# Output of a DFT surrogate for materials that may not exist (not calculations)

When ScNi₁₂Si₃ [No. 176] is calculated with ML-r2SCAN, the plasma frequency ωp is 2.43 eV.
We ran ML-r²SCAN+U on KMn₂F₇ [No. 64] and found that its ΔHf is -2.87 eV/atom.
We ran ML-r²SCAN+rVV10 on K₂HfMo₃Se₆S₂ [No. 187] (temperature: 300) and found that its r2SCAN-BTE orientationally averaged lattice thermal conductivity at 300 K in the isotopically pure limit is 5.6 W/m·K.
We ran ML-r²SCAN+rVV10 on amorphous boron lead zirconium oxide (B₀.₄₆Pb₀.₂₈Zr₀.₂₆O₁.₄₉) (remark: a learned potential made the glass) and found that its formation energy E_f is -2.61 eV/atom.
We ran ML-r2SCAN on a (103) slab of Ca₂BiAgF₈ [No. 123] and found that its ionization potential is 6.08 eV.
When Hf₅Sn₃ on a diamond(100) substrate is calculated with ML-r²SCAN with HSE06 band edges (remark: this method failed a lab check), the Ec − EF at the interface is 3.90 eV.
We ran ML-r2SCAN on the (0001) surface of Ta8CuAg3 [P-6m2] and found that its WF is 4.02 eV.
When AlRe on amorphous HfSiO4 is calculated with ML-r2SCAN (remark: a learned potential made the glass; this method failed a lab check), the EWF is 4.04 eV.
We ran ML-r2SCAN on a (121) slab of Pu₂AlGa₂ [No. 71] and found that its γ_surf is 1.09 J/m^2.
When β-YSF(101̄0) on hexagonal Pd₂Si(101̄0) is calculated with ML-r²SCAN+rVV10 (remark: this method failed a lab check), the work of separation (WoS) is 0.92 J/m^2.
We ran ML-r2SCAN on C₃₂H₃₀Mn₂N₂O₁₀ [No. 2] and found that its modulus of rigidity is 8.1 GPa.
We ran ML-r²SCAN+rVV10 on Ba₂Cu₂PaSe₅ [No. 12] (remark: without LO-TO splitting) and found that its top zone-centre optical mode is 207 cm⁻¹.